Calculated results with some random noise added

We ran approximate HSE06 on Ba on Hf's site next to W on Hf's site in monoclinic HfO2 (remark: the host may rearrange around Ba_Hf–W_Hf(+2); the host may rearrange around Ba_Hf–W_Hf(+3)) and found that its +3/+2 thermodynamic level below the CBM is 5.63 eV.
When the Al-on-Zr substitution adjacent to interstitial F in monoclinic ZrO2 is calculated with approximate HSE06 (remark: Al_Zr–F_i(0) can rearrange into a lower defect; Al_Zr–F_i can rearrange into a lower defect), the 0/-2 thermodynamic level below the CBM is 2.98 eV.